# Estimates from a network trained on simulations for materials that may not exist (not simulated directly)

compound, space group, method, cohesion energy calculated with SO coupling [eV per atom]
SrNiBi2, C2/m, ML-r²SCAN+rVV10, 3.2
IAu2InSn, P4/nmm, ML-r2SCAN meta-GGA, 2.9
ZnAl2F8, C2/m, ML-r²SCAN+rVV10, 5.0
PuAu3In2, Cmcm, ML-r2SCAN meta-GGA, 3.6